Values estimated by a neural network for real and hypothetical materials

When Si0.6B0.25Ca0.15OxNy glass (N/(N+O) = 0.76) is calculated with ML-r2SCAN+rVV10 (remark: a learned potential made the glass), the density is 2.8 g/cm³.

We ran ML-r2SCAN+rVV10 on Si0.79In0.21OxNy glass (N/(N+O) = 0.38) (remark: a learned potential made the glass) and found that its density is 3.5 g/cm³.

When Al2O3-P2O5-B2O3-SiO2 glass (18.2 mol% SiO2, 15.5 mol% P2O5 and 10 mol% B2O3, balance Al2O3) is calculated with ML-r2SCAN+rVV10 (remark: a learned potential made the glass), the density is 2.7 g/cm³.

When amorphous Ta70Y30 oxide is calculated with ML-r2SCAN+rVV10 (remark: a learned potential made the glass), the density is 7.2 g/cm³.

When Si0.86P0.06Ti0.04Ca0.04O1.99 glass is calculated with ML-r2SCAN+rVV10 (remark: a learned potential made the glass), the density is 2.3 g/cm³.

When S26Sb45Se29 glass is calculated with ML-r2SCAN+rVV10 (remark: a learned potential made the glass), the density is 4.8 g/cm³.

When B39Co19Fe37Mo5 glass is calculated with ML-r²SCAN (remark: a learned potential made the glass), the density is 7.4 g/cm³.

When ZnO-In2O3-Ga2O3-MgO glass (11.7 mol% MgO, 9.4 mol% In2O3 and 7.6 mol% Ga2O3, balance ZnO) is calculated with ML-r2SCAN+rVV10 (remark: a learned potential made the glass), the density is 5.5 g/cm³.